Machine-learning estimates, not calculations

Calculations on orthorhombic CoGe2(111)/cubic Co2FeAl(111) with estimated r2SCAN+rVV10 yield a W_sep of 3.51 J/m2. With estimated r2SCAN+rVV10, we obtain for orthorhombic ScSi(111)/tetragonal RuO2(110) a W_sep of 3.61 J/m2. With estimated r2SCAN+rVV10, we obtain for cubic SrSe(100)/orthorhombic YF3(010) a W_sep of 0.49 J/m2. With estimated r2SCAN+rVV10, we obtain for cubic Al(110)/tetragonal LaCuOSe(100) (remark: this method failed a lab check: work of separation) a W_sep of 1.47 J/m2.